HfVO$_3$ [Pnma]
functional: ML-r2SCAN+U and PBEsol+U
electronic dielectric constant: 6.2

FeTaO$_4$ [P2$_1$/c]
functional: ML-HSE06, on the structure from r2SCAN+U
electronic dielectric constant: 5.5

SrPdTeO$_6$ [P312]
functional: ML-r²SCAN
electronic contribution to the dielectric constant from r2SCAN: 4.5

K2TeO4 [P4122]
functional: ML-HSE
electronic dielectric constant: 2.7

CsPaUO$_6$ [Imma]
functional: ML-HSE
electronic dielectric constant: 3.7

AlTaO$_3$ [Cm]
functional: ML-r²SCAN
electronic dielectric constant: 6.2

BaSc2Se4 [Pnma]
functional: ML-r²SCAN
electronic contribution to the dielectric constant from r2SCAN: 7.4

BiS$_2$ [C2]
functional: ML-r²SCAN
electronic dielectric constant: 11